Surrogate-model predictions

With ML-predicted HSE06, we obtain for a nearest-neighbor pair of Nb at a Hf site and substitutional In on the Hf sublattice in monoclinic HfO2 [P21/c] a fixed-charge binding energy for In_Hf(-1) + Nb_Hf(0) → In_Hf–Nb_Hf(-1) of 0.07 eV.